ML-r²SCAN+U predicts that ZnGaCrO4 (Imma) has a density of states effective mass for electrons of 0.40 m0.
ML-r²SCAN+rVV10 predicts that rhombohedral Al<sub>2</sub>Ba<sub>2</sub>S<sub>4</sub>Se<sub>2</sub>Sr (R-3m) has a density of states effective mass for electrons of 0.78 m0.
ML-r²SCAN+rVV10 predicts that InAsSe3S (P1, #1) has a density of states effective mass for electrons of 1.01 m0.
ML-r²SCAN+rVV10 predicts that Ag2PtF6 (R-3) has a density of states effective mass for electrons of 7.5 m0.